These calculated values have been blurred a little, so none is exact

4H-SiC (P6₃mc), O–C defect pair (Oᵢ–Cᵢ); approximate HSE06; E(-1/0) - E_VBM 2.92 eV
GaN, Be–Al defect pair (BeGa–AlGa); approximate HSE06; E(-1/0) - E_VBM 0.33 eV